# Machine-learning estimates

When Sc$_2$Ni$_2$I in #12 is calculated with ML-r2SCAN+rVV10, the predicted energy band gap is 0.00 eV.

We ran ML-r2SCAN with HSE06 band edges on interstitial Mg in Ca3MgSe4 in P4/mmm (remark: further charges may be stable) and found that its acceptor level (0/1-) above E$_v$ is 3.03 eV.